CrMo2O8Tl (Pnma); ML-r2SCAN+rVV10 (remark: without LO-TO splitting); highest phonon wavenumber at q = 0 (without LO–TO splitting) 997 cm-1
Li2SiAs2 (Ibam); ML-r²SCAN (remark: without LO-TO splitting); highest phonon wavenumber at q = 0 (without LO–TO splitting) 450 cm-1
Cl3Cs4N3O14S3 (P2); ML-r2SCAN+rVV10 (remark: without LO-TO splitting); highest phonon wavenumber at q = 0 (without LO–TO splitting) 1578 cm-1
BaFe2Se4 (I4/m); ML-r²SCAN (remark: without LO-TO splitting); highest phonon wavenumber at q = 0 (without LO–TO splitting) 299 cm-1
GeMg2O4 (I-42d); ML-r²SCAN (remark: without LO-TO splitting); highest phonon wavenumber at q = 0 (without LO–TO splitting) 794 cm-1
ClI2La (I4/m); ML-r2SCAN+rVV10 (remark: without LO-TO splitting); highest phonon wavenumber at q = 0 (without LO–TO splitting) 199 cm-1
BaHAsO4·H2O (Pbca); ML-r²SCAN (remark: without LO-TO splitting); highest phonon wavenumber at q = 0 (without LO–TO splitting) 3365 cm-1
Ca8VCr5CoO28 (P-1); ML-r2SCAN+U (remark: without LO-TO splitting); highest phonon wavenumber at q = 0 (without LO–TO splitting) 1009 cm-1
SrZnAsF (P4/nmm); ML-r²SCAN (remark: without LO-TO splitting); highest phonon wavenumber at q = 0 (without LO–TO splitting) 291 cm-1
CoLi2O8W2 (P-1); ML-PBEsol+U (remark: without LO-TO splitting); highest phonon wavenumber at q = 0 (without LO–TO splitting) 886 cm-1
C12H22N2O2S2 (P-1); ML-r2SCAN+rVV10 (remark: without LO-TO splitting); highest phonon wavenumber at q = 0 (without LO–TO splitting) 3222 cm-1
PSTe2Y4 (P2/m); ML-r²SCAN (remark: without LO-TO splitting); highest phonon wavenumber at q = 0 (without LO–TO splitting) 299 cm-1
O6SiTeZn (P312); ML-r²SCAN (remark: without LO-TO splitting); highest phonon wavenumber at q = 0 (without LO–TO splitting) 791 cm-1
AsGa2Sb (Pmc2_1); ML-r2SCAN+rVV10 (remark: without LO-TO splitting); highest phonon wavenumber at q = 0 (without LO–TO splitting) 255 cm-1
OP2SSe (C2/m); ML-HSE06+D3 (remark: without LO-TO splitting); highest phonon wavenumber at q = 0 (without LO–TO splitting) 1071 cm-1
Cr4S9Sb2 (P-3c1); ML-r²SCAN (remark: without LO-TO splitting); highest phonon wavenumber at q = 0 (without LO–TO splitting) 356 cm-1
C5H9N2O4P (Pmmm); ML-r2SCANh (remark: without LO-TO splitting); highest phonon wavenumber at q = 0 (without LO–TO splitting) 3445 cm-1
CdPtTeO6 (P312); ML-r²SCAN (remark: without LO-TO splitting); highest phonon wavenumber at q = 0 (without LO–TO splitting) 684 cm-1
Ca2O12Ru2WZr (P1); ML-r²SCAN (remark: without LO-TO splitting); highest phonon wavenumber at q = 0 (without LO–TO splitting) 839 cm-1
Ra2(O2)F2 (Pmm2); ML-r²SCAN (remark: without LO-TO splitting); highest phonon wavenumber at q = 0 (without LO–TO splitting) 754 cm-1
YLu7Co8O24 (P3); ML-r2SCAN+U (remark: without LO-TO splitting); highest phonon wavenumber at q = 0 (without LO–TO splitting) 702 cm-1
B6Ba6CdS18Zr (Pc); ML-r²SCAN (remark: without LO-TO splitting); highest phonon wavenumber at q = 0 (without LO–TO splitting) 865 cm-1
Ba3O9Ti2V (C2/m); ML-r2SCAN+U (remark: without LO-TO splitting); highest phonon wavenumber at q = 0 (without LO–TO splitting) 761 cm-1
AlLa2N6Sc3 (P1); ML-PBEsol (remark: without LO-TO splitting); highest phonon wavenumber at q = 0 (without LO–TO splitting) 697 cm-1
CrF4O (P2_1/c); ML-r2SCAN+rVV10 (remark: without LO-TO splitting); highest phonon wavenumber at q = 0 (without LO–TO splitting) 1143 cm-1
Nb6V2Cu6Ni3O26 (Pm); ML-r2SCAN+U (remark: without LO-TO splitting); highest phonon wavenumber at q = 0 (without LO–TO splitting) 869 cm-1
F5NiRu (C2/c); ML-r2SCAN+U (remark: without LO-TO splitting); highest phonon wavenumber at q = 0 (without LO–TO splitting) 622 cm-1
As6Ca2Ni6Sr (I4/mmm); ML-r²SCAN (remark: without LO-TO splitting); highest phonon wavenumber at q = 0 (without LO–TO splitting) 271 cm-1
Na7VO6 (P42/nnm); ML-r²SCAN (remark: without LO-TO splitting); highest phonon wavenumber at q = 0 (without LO–TO splitting) 773 cm-1
F16Fe4GeVZn (P-1); ML-r2SCAN+U (remark: without LO-TO splitting); highest phonon wavenumber at q = 0 (without LO–TO splitting) 575 cm-1
La2GeTe7As6Se6 (Pbam); ML-r2SCAN+rVV10 (remark: without LO-TO splitting); highest phonon wavenumber at q = 0 (without LO–TO splitting) 251 cm-1
Hf4Ni3O20P2Sr (P2); ML-r2SCAN+U (remark: without LO-TO splitting); highest phonon wavenumber at q = 0 (without LO–TO splitting) 1082 cm-1